Task: estimate the ML-r²SCAN+rVV10 with HSE06 band edges result for CuAu(101) on ZnWO4(010) (wolframite structure).
Answer: electron injection barrier 0.89 eV

Q: What does ML-r²SCAN+rVV10 with HSE06 band edges give for 1L-α-In<sub>2</sub>Se<sub>3</sub> (octahedral In down) on an Au(111) electrode (remark: this method failed a lab check)?
A: The electron injection barrier is -0.43 eV.

Q: What does ML-r2SCAN give for the yttrium bismuth oxide YBiO<sub>3</sub> [No. 148] (remark: without LO-TO splitting)?
A: The highest phonon wavenumber at q = 0 (without LO–TO splitting) is 592 1/cm.

Task: estimate the ML-r²SCAN+rVV10 with HSE06 band edges result for a S substitutional on F (S<sub>F</sub>) in KCdF<sub>3</sub> (potassium cadmium fluoride) [No. 62] (remark: further charges may be stable).
Answer: E(0/-1) - E<sub>VBM</sub> 3.25 eV